Machine-learning estimates, not calculations

Q: What does estimated HSE06 hybrid DFT give for Hf-site Ta adjacent to Hf-site Fe in monoclinic HfO<sub>2</sub> (P2<sub>1</sub>/c)?
A: The pair binding energy ((Fe<sub>Hf</sub>-Ta<sub>Hf</sub>)′ formed from Fe<sub>Hf</sub>′′ + Ta<sub>Hf</sub><sup>•</sup>, positive = bound) is 0.65 eV.

Task: estimate the estimated HSE06 hybrid DFT result for C-site In adjacent to Si-site Co in 4H-SiC.
Answer: pair binding energy ((Co<sub>Si</sub>-In<sub>C</sub>)′ formed from Co<sub>Si</sub>′ + In<sub>C</sub><sup>×</sup>, positive = bound) 1.58 eV